ML-r²SCAN gives UZrB4 in Pbam an elastic constant (C44) of 210.0 GPa.